Machine-learning estimates, not calculations

| Crystal | Space group | System | Functional | Result |
|---|---|---|---|---|
| zinc-blende CdTe | - | K–Y defect pair (KCd–YCd) | ML-predicted DFT-HSE06 | binding energy of the complex (positive = bound) for neutral defects 1.75 eV |
| tungstenite (WS2) | P6_3/mmc, no. 194 | K–vacancy defect pair (KW–VS) | ML-estimated DFT-HSE06 | binding energy of the complex (positive = bound) for Fermi energy at the conduction band edge 0.6 eV |
| beta-Si3N4 | P63/m | In on Si's site next to Nb on Si's site | surrogate DFT-HSE06 | binding energy of the complex (positive = bound) for neutral defects 3.43 eV |
| monoclinic Ga2O3 | - | Sr–Zr defect pair (SrGa–ZrGa) | estimated DFT-HSE06 | binding energy of the complex (positive = bound) for Sr_Ga^{-1} + Zr_Ga^{+1} -> (Sr_Ga–Zr_Ga)^{0} 0.5 eV |
| m-HfO2 | - | C–Co defect pair (C_O–Co_i) | estimated DFT-HSE06 | binding energy of the complex (positive = bound) for neutral defects 3.17 eV |
| theta-Al2O3 | - | Y–Co defect pair (Y_Al–Co_i) | ML-estimated DFT-HSE06 | binding energy of the complex (positive = bound) for Y_Al^{0} + Co_i^{+2} -> (Y_Al–Co_i)^{+2} 0.12 eV |
| InGaZnO4 | P2/m, no. 10 | Mg–W defect pair (MgIn–WZn), atomically ordered alloy | estimated DFT-HSE06 | binding energy of the complex (positive = bound) for Mg_In^{-1} + W_Zn^{+3} -> (Mg_In–W_Zn)^{+2} 0.89 eV |
| monoclinic ZrO2 | P2_1/c, no. 14 | Ba–La defect pair (BaZr–LaZr) | surrogate DFT-HSE06 | binding energy of the complex (positive = bound) for Ba_Zr^{+1} + La_Zr^{0} -> (Ba_Zr–La_Zr)^{+1} 0.44 eV |
| zinc-blende SiGe | - | Ag–P defect pair (AgSi–PSi), atomically ordered alloy | estimated DFT-HSE06 | binding energy of the complex (positive = bound) for Fermi energy at the conduction band edge 0.69 eV |
| alpha-quartz GeO2 | P3_121, no. 152 | Sn–Ta defect pair (SnGe–TaGe) | surrogate DFT-HSE06 | binding energy of the complex (positive = bound) for neutral defects 0.13 eV |
| 4H-SiC | P6_3mc, no. 186 | F–Li defect pair (F_i–Li_i) | ML-estimated DFT-HSE06 | binding energy of the complex (positive = bound) for Fermi energy at mid-gap 1.09 eV |
| wurtzite ZnO | P63mc | Ag on Zn's site next to a vacancy of Zn | ML-estimated DFT-HSE06 | binding energy of the complex (positive = bound) for Ag_Zn^{-1} + v_Zn^{-2} -> (Ag_Zn–v_Zn)^{-3} -0.77 eV |
| wurtzite GaN | - | Mg–Sb defect pair (MgGa–SbGa) | ML-predicted DFT-HSE06 | binding energy of the complex (positive = bound) for Mg_Ga^{-1} + Sb_Ga^{+2} -> (Mg_Ga–Sb_Ga)^{+1} 0.9 eV |
| hafnon (HfSiO4) | - | Sr–N defect pair (Sr_Si–N_i) | ML-DFT-HSE06 | binding energy of the complex (positive = bound) for Sr_Si^{-2} + N_i^{+1} -> (Sr_Si–N_i)^{-1} 2.03 eV |
| tetragonal rutile SnO2 | - | Zr–Na defect pair (Zr_Sn–Na_i) | surrogate DFT-HSE06 | binding energy of the complex (positive = bound) for neutral defects 0.13 eV |
| BN | F-43m | F on N's site next to P on N's site | ML-predicted DFT-HSE06 | binding energy of the complex (positive = bound) for neutral defects 0.86 eV |
| hexagonal La2O3 | - | Br–Fe defect pair (Br_O–Fe_i) | ML-predicted DFT-HSE06 | binding energy of the complex (positive = bound) for Br_O^{+1} + Fe_i^{+2} -> (Br_O–Fe_i)^{+3} -0.01 eV |
| bixbyite In2O3 | - | Mo–S defect pair (MoIn–SO) | surrogate DFT-HSE06 | binding energy of the complex (positive = bound) for Mo_In^{+2} + S_O^{0} -> (Mo_In–S_O)^{+2} 0.07 eV |
| Si-I | - | Pd–Sn defect pair (PdSi–SnSi) | surrogate DFT-HSE06 | binding energy of the complex (positive = bound) for Pd_Si^{0} + Sn_Si^{0} -> (Pd_Si–Sn_Si)^{0} 0.24 eV |
| B1 MgO | - | Ag–P defect pair (AgMg–PO) | ML-predicted DFT-HSE06 | binding energy of the complex (positive = bound) for Ag_Mg^{-1} + P_O^{0} -> (Ag_Mg–P_O)^{-1} 0.73 eV |
| Si2N2O | Cmc21 | interstitial Co next to interstitial vanadium (V, which isn't a vacancy) | ML-estimated DFT-HSE06 | binding energy of the complex (positive = bound) for Fermi energy at the conduction band edge 0.25 eV |
| rutile TiO2 | P4_2/mnm, no. 136 | Li–Li defect pair (Li_i–Li_i) | estimated DFT-HSE06 | binding energy of the complex (positive = bound) for Li_i^{+1} + Li_i^{+1} -> (Li_i–Li_i)^{+2} 0.03 eV |
| ZB GaAs | - | Li–Y defect pair (LiGa–YGa) | surrogate DFT-HSE06 | binding energy of the complex (positive = bound) for Li_Ga^{0} + Y_Ga^{0} -> (Li_Ga–Y_Ga)^{0} 0.23 eV |
| alpha-quartz SiO2 | P3221 | Na on Si's site next to interstitial K | ML-DFT-HSE06 | binding energy of the complex (positive = bound) for Na_Si^{-1} + K_i^{+1} -> (Na_Si–K_i)^{0} 2.65 eV |